Surrogate-model predictions for known or invented materials (not first-principles results)

crystal	symmetry	case	theory	surface energy σ [J/m²]
orthorhombic BeC2Mo	No. 62	(110) surface plane	ML-DFT (r2SCAN)	1.62
orthorhombic BaMg5Tl2	No. 71	(010) surface plane	ML-DFT (r2SCAN)	0.65
rhombohedral H3Mn3Ti4	No. 167	(10-14) surface plane	ML-DFT (r2SCAN)	1.84
rhombohedral GeK2O6Te	No. 146	(0001) surface plane	ML-r2SCAN+rVV10	0.39